Estimates for ideal, clean interfaces

the ZrSiO4(101) (zircon structure)–TiAl(101) interface was studied in ML-predicted r²SCAN+rVV10 (remark: this method failed a lab check: a work of adhesion's change between two substrates), where its work of separation equals 1.73 J/m². Fm-3m HoTe(100) on Fd-3m ZnGa2O4(100) was studied in ML-predicted r²SCAN+rVV10 (remark: this method failed a lab check: work of separation), where its work of separation equals 2.32 J/m². Pnma NdRhO3(100) on P-43m Cu3NbS4(110) was studied in ML-predicted r²SCAN+rVV10, where its work of separation equals 1.42 J/m². Fd-3m LiZn(111) deposited on P63/mmc WSe2(0001) was studied in ML-predicted r²SCAN+rVV10 (remark: this method failed a lab check: work of separation), where its work of separation equals 0.62 J/m². the Ni2Si(101) (Co2Si structure)–Cu(111) interface was studied in ML-predicted r²SCAN+rVV10 (remark: this method has passed no lab check, and failed one on pairs that react), where its work of separation equals 3.47 J/m². Within ML-predicted r²SCAN+rVV10, Pm-3m SrTiO3(100) deposited on P-4m2 CdZnTe2(001) [zincblende (100)] is found to have a work of separation of 0.66 J/m². I41/a CaZnF4(112) deposited on R-3 SbI3(0001) was studied in ML-predicted r²SCAN+rVV10, where its work of separation equals 0.26 J/m². Within ML-predicted r²SCAN+rVV10, I4/mmm Pa(110) on Pnma PtGe(101) is found to have a work of separation of 3.7 J/m². P63/mcm Zr5Al3C(10-10) on I4/mmm TiAl3(001) was studied in ML-predicted r²SCAN+rVV10, where its work of separation equals 3.37 J/m². P6/mmm TaB2(10-12) deposited on Cmcm ZrGe2(010) was studied in ML-predicted r²SCAN+rVV10, where its work of separation equals 3.35 J/m². Fm-3m Pt(111) deposited on P21 HfZrO4(102) [ferroelectric hafnia (210)] was studied in ML-predicted r²SCAN+rVV10 (remark: this method failed a lab check: work of separation), where its work of separation equals 1.52 J/m². P63/mmc AgCoO2(10-10) deposited on Cmcm BaPdS2(110) was studied in ML-predicted r²SCAN+rVV10, where its work of separation equals 0.83 J/m².